Properties predicted by machine learning for possibly hypothetical materials (not calculations)

ZnTe/In0.6875Al0.3125As on CdTe(001) / ML-HSE06 + spin-orbit coupling (remark: this method failed a lab check) / electron barrier from the first layer into the second -1.12 eV
Te2SO4F6 in P212121, at 300 K / ML-r2SCAN meta-GGA / isotopically pure lattice thermal conductivity 0.69 W/(m K)
Li2MnRh3O8 in R-3m / ML-r²SCAN+U / bulk modulus 133 GPa
ZrS2 in P63/mmc, (0001) surface / ML-RPBE / adsorption energy of N by RPBE 2.02 eV